Surrogate-model predictions

* P63/mmc Mg(0001) on P6/mmm SrAg5(0001): surrogate r2SCAN+rVV10 interfacial work of separation 1.7 J/m2
* TiAlN$_2$(110) (P4/mmm) [rock salt (100)]/MgAu(100) (Pm$\bar{3}$m): surrogate r2SCAN+rVV10 interfacial work of separation 1.4 J/m2
* Ag(001) in contact with scheelite-structured BaWO$_4$(101): surrogate r2SCAN+rVV10 (remark: this method failed a lab check: a work of adhesion's change between two substrates) interfacial work of separation 0.5 J/m2
* NbIr$_3$(100) (Pm$\bar{3}$m)/CuAl(001) (C2/m): surrogate r2SCAN+rVV10 interfacial work of separation 5.8 J/m2